# Neural-network predictions for materials that may not exist (not calculations)

With ML-HSE06 + SOC, we obtain for the GaAs0.375Sb0.625–GaAs0.125Sb0.875 heterointerface, pseudomorphic on Al0.4375Ga0.5625Sb(001) (remark: this method failed a lab check) a valence-band edge of GaAs0.375Sb0.625 above that of GaAs0.125Sb0.875 of -0.02 eV.
With ML-HSE06 hybrid DFT, we obtain for the TlBiTi2O6(11-20) surface (space group R3m) (from the bulk band edges) an E_vac − E_VBM of 6.19 eV.
With ML-r2SCAN+rVV10, we obtain for Tl2S5 (space group P2_12_12_1) an effective mass of holes of 2.69 m_0.
With ML-r2SCAN+rVV10, we obtain for V3TiRu (space group I4mm) a modulus of rigidity of 76 GPa.
Calculations on MoS2 (0001) [P6_3/mmc] with a NiFe2O4 (011) [Imma] [spinel (111)] overlayer with ML-r2SCAN+rVV10 with HSE06 band edges yield a valence-band edge of NiFe2O4 above that of MoS2 of -1.06 eV.
With ML-r2SCAN+rVV10, we obtain for the NiTeO3 homobilayer (remark: this method failed a lab check) a W_sep of 0.451 J/m2.
Calculations on Mg3InN3 (space group Pnma) with ML-r2SCAN meta-GGA yield an electronic dielectric permittivity εel (r2SCAN meta-GGA) of 6.12.
Calculations on amorphous Tb0.7La0.3O1.5 on GaN with ML-r2SCAN with hybrid band edges (remark: a learned potential made the glass; this method failed a lab check; 4f levels left out) yield a conduction band offset (CBO, Tb0.7La0.3O1.5 relative to GaN) of 1.44 eV.
Calculations on a neutral Ra vacancy in Ra2La10O17 (space group P-1) (Ra-rich) with ML-r2SCAN meta-GGA yield a defect formation energy of 7.73 eV.
Calculations on MoAs2Te2 (space group P3m1) with ML-r2SCAN meta-GGA yield an electronic dielectric permittivity εel (r2SCAN meta-GGA) of 14.4.
With ML-r2SCAN meta-GGA, we obtain for LuRh4As2 (space group P42/mnm) a Drude plasma energy ħΩ_p of 3.35 eV.
With ML-DD-RSH-CAM, we obtain for interstitial N in In2(CN2)3 (space group Cc) (remark: further charges may be stable) an E(1+/0) - E_VBM of 1.70 eV.
Calculations on CoInF6 (space group P-1) with ML-r2SCAN+U yield a bulk modulus of 26.4 GPa.
Calculations on In0.4375Ga0.5625As/In0.375Al0.625As0.125Sb0.875 on In0.4375Ga0.5625As(001) with ML-HSE06 + SOC (remark: this method failed a lab check) yield a valence-band edge of In0.4375Ga0.5625As above that of In0.375Al0.625As0.125Sb0.875 of -0.68 eV.
With ML-r2SCAN+rVV10, we obtain for LiAlTe2 (space group I4/mcm) (temperature: 300) a direction-averaged phonon thermal conductivity of the isotopically pure crystal at 300 K from the Boltzmann transport equation with r2SCAN of 2.52 W/(m K).
With ML-r2SCAN meta-GGA, we obtain for the (10-10) surface of SrRuO3 (space group P63/mmc) an adsorption energy of CO calculated with the r²SCAN functional of -1.90 eV.